Neural-network predictions for materials that may not exist (not simulated directly):

With ML-r²SCAN+rVV10, we obtain for amorphous Zn55Ga29Sn16 oxide (remark: a learned potential made the glass) a formation energy of -1.74 eV atom⁻¹. Calculations on amorphous Sr65C35 alloy (1.945 g/cc) with ML-r²SCAN+rVV10 (remark: a learned potential made the glass) yield a formation energy of -0.07 eV atom⁻¹. With ML-r²SCAN+rVV10, we obtain for a-In2O3-Ga2O3-ZnO (34.7 mol% ZnO and 19 mol% Ga2O3, balance In2O3) (remark: a learned potential made the glass) a formation energy of -1.79 eV atom⁻¹. Calculations on amorphous Ge5Mg80Se15 with ML-r²SCAN+rVV10 (remark: a learned potential made the glass) yield a formation energy of -0.28 eV atom⁻¹. Calculations on a-Si73Fe27 (2.373 g/cc) with ML-r²SCAN+rVV10 (remark: a learned potential made the glass) yield a formation energy of 0.12 eV atom⁻¹. Calculations on amorphous TeO2-doped HfO2 (17 mol% TeO2) with ML-r²SCAN+rVV10 (remark: a learned potential made the glass) yield a formation energy of -3.27 eV atom⁻¹. Calculations on a-Ge44Te38Se18 with ML-r²SCAN+rVV10 (remark: a learned potential made the glass) yield a formation energy of 0.00 eV atom⁻¹. With ML-r²SCAN+rVV10, we obtain for amorphous Ti92Co8 at 2.753 g/cm³ (remark: a learned potential made the glass) a formation energy of 0.22 eV atom⁻¹.